Predictions of a model fitted to DFT for materials that may not exist.

β-(AlxGa1−x)2O3 (x = 0.625)/β-Al0.25In0.25Ga1.5O3, strained to β-Al0.75In0.5Ga0.75O3 (010) | an ML model of a dielectric-dependent hybrid with spin–orbit coupling (remark: this method failed a lab check) | conduction band step from β-Al1.25Ga0.75O3 to β-Al0.25In0.25Ga1.5O3 -1.20 eV
BaHf0.75Ti0.25O3/LaScO3 on SrZr0.75Ti0.25O3(001) | an ML model of a dielectric-dependent hybrid with spin–orbit coupling (remark: this method failed a lab check) | conduction band step from BaHf0.75Ti0.25O3 to LaScO3 1.87 eV
KTaO3/AgTaxNb1−xO3 (x = 0.5), strained to LaAl0.75In0.25O3 (001) | an ML model of a dielectric-dependent hybrid with spin–orbit coupling (remark: this method failed a lab check) | conduction band step from KTaO3 to AgTa0.5Nb0.5O3 -0.28 eV
Sr0.5Ca0.5SnO3/BaSnO3 on Na0.5Ag0.5NbO3(001) | an ML model of a dielectric-dependent hybrid with spin–orbit coupling (remark: this method failed a lab check) | conduction band step from Sr0.5Ca0.5SnO3 to BaSnO3 -1.11 eV
K0.5Ag0.5SbO3/Ba0.5Ca0.5SnO3 on LSAT(001) | an ML model of a dielectric-dependent hybrid with spin–orbit coupling (remark: this method failed a lab check) | conduction band step from K0.5Ag0.5SbO3 to Ba0.5Ca0.5SnO3 2.24 eV
PbZrO3/LaScxY1−xO3 (x = 0.25), strained to PbHfO3 (001) | an ML model of a dielectric-dependent hybrid with spin–orbit coupling (remark: this method failed a lab check) | conduction band step from PbZrO3 to LaSc0.25Y0.75O3 2.54 eV
Ba0.5Pb0.5Hf0.25Sn0.75O3/CaHfO3, strained to YInO3 (001) | an ML model of a dielectric-dependent hybrid with spin–orbit coupling (remark: this method failed a lab check) | conduction band step from Ba0.5Pb0.5Hf0.25Sn0.75O3 to CaHfO3 2.08 eV
LaScO3/PbZrxTi1−xO3 (x = 0.25), strained to SrZrO3 (001) | an ML model of a dielectric-dependent hybrid with spin–orbit coupling (remark: this method failed a lab check) | conduction band step from LaScO3 to PbZr0.25Ti0.75O3 -2.73 eV
LaAlO3/NaTaO3, strained to SrHf0.25Ti0.75O3 (001) | an ML model of a dielectric-dependent hybrid with spin–orbit coupling (remark: this method failed a lab check) | conduction band step from LaAlO3 to NaTaO3 -1.23 eV
β-AlGaO3/β-AlxIn1−xGaO3 (x = 0.75), strained to β-Al1.5In0.25Ga0.25O3 (001) | an ML model of a dielectric-dependent hybrid with spin–orbit coupling (remark: this method failed a lab check) | conduction band step from β-AlGaO3 to β-Al0.75In0.25GaO3 -0.54 eV
SrZr0.5Sn0.5O3/YSc0.5In0.5O3 on Ba0.5Sr0.5TiO3(001) | an ML model of a dielectric-dependent hybrid with spin–orbit coupling (remark: this method failed a lab check) | conduction band step from SrZr0.5Sn0.5O3 to YSc0.5In0.5O3 0.25 eV
SrGeO3/KTaO3 on PbSn0.5Ti0.5O3(001) | an ML model of a dielectric-dependent hybrid with spin–orbit coupling (remark: this method failed a lab check) | conduction band step from SrGeO3 to KTaO3 1.27 eV
CaxPb1−xTiO3 (x = 0.5)/PbTiO3, strained to La0.5Y0.5ScO3 (001) | an ML model of a dielectric-dependent hybrid with spin–orbit coupling (remark: this method failed a lab check) | conduction band step from Ca0.5Pb0.5TiO3 to PbTiO3 -0.08 eV
BaTiO3/LaAlxSc1−xO3 (x = 0.5), strained to KTaO3 (001) | an ML model of a dielectric-dependent hybrid with spin–orbit coupling (remark: this method failed a lab check) | conduction band step from BaTiO3 to LaAl0.5Sc0.5O3 2.87 eV
BaxPb1−xZrO3 (x = 0.5)/SrSnO3, strained to SrHfO3 (001) | an ML model of a dielectric-dependent hybrid with spin–orbit coupling (remark: this method failed a lab check) | conduction band step from Ba0.5Pb0.5ZrO3 to SrSnO3 -1.22 eV
β-(InxGa1−x)2O3 (x = 0.125)/β-Al1.25In0.25Ga0.5O3, strained to β-Sc2O3 (−201) | an ML model of a dielectric-dependent hybrid with spin–orbit coupling (remark: this method failed a lab check) | conduction band step from β-In0.25Ga1.75O3 to β-Al1.25In0.25Ga0.5O3 0.84 eV
β-(AlxGa1−x)2O3 (x = 0.25)/β-Al1.25In0.5Ga0.25O3, strained to β-Al0.5In0.25Ga1.25O3 (−201) | an ML model of a dielectric-dependent hybrid with spin–orbit coupling (remark: this method failed a lab check) | conduction band step from β-Al0.5Ga1.5O3 to β-Al1.25In0.5Ga0.25O3 0.34 eV
PbHfxTi1−xO3 (x = 0.75)/BaxSr1−xTiO3 (x = 0.5), strained to K0.5Na0.5TaO3 (001) | an ML model of a dielectric-dependent hybrid with spin–orbit coupling (remark: this method failed a lab check) | conduction band step from PbHf0.75Ti0.25O3 to Ba0.5Sr0.5TiO3 -0.41 eV
NaTaO3/SrZrxHf1−xO3 (x = 0.5), strained to KNbO3 (001) | an ML model of a dielectric-dependent hybrid with spin–orbit coupling (remark: this method failed a lab check) | conduction band step from NaTaO3 to SrZr0.5Hf0.5O3 1.75 eV
β-Ga2O3/β-(LuxGa1−x)2O3 (x = 0.75), strained to β-Al0.5In0.25Ga1.25O3 (010) | an ML model of a dielectric-dependent hybrid with spin–orbit coupling (remark: this method failed a lab check) | conduction band step from β-Ga2O3 to β-Lu1.5Ga0.5O3 1.45 eV
SrxPb1−xTiO3 (x = 0.5)/KxAg1−xNbO3 (x = 0.5), strained to LaAl0.5Sc0.5O3 (001) | an ML model of a dielectric-dependent hybrid with spin–orbit coupling (remark: this method failed a lab check) | conduction band step from Sr0.5Pb0.5TiO3 to K0.5Ag0.5NbO3 -0.56 eV
β-Al0.75In0.5Ga0.75O3/β-AlGaO3, strained to β-Ga2O3 (010) | an ML model of a dielectric-dependent hybrid with spin–orbit coupling (remark: this method failed a lab check) | conduction band step from β-Al0.75In0.5Ga0.75O3 to β-AlGaO3 1.14 eV
Ba0.5Pb0.5Zr0.5Sn0.5O3/BaSnO3 on LaLuO3(001) | an ML model of a dielectric-dependent hybrid with spin–orbit coupling (remark: this method failed a lab check) | conduction band step from Ba0.5Pb0.5Zr0.5Sn0.5O3 to BaSnO3 -2.25 eV
SrZrxHf1−xO3 (x = 0.25)/BaxSr1−xHfO3 (x = 0.5), strained to PbHf0.25Ti0.75O3 (001) | an ML model of a dielectric-dependent hybrid with spin–orbit coupling (remark: this method failed a lab check) | conduction band step from SrZr0.25Hf0.75O3 to Ba0.5Sr0.5HfO3 -0.23 eV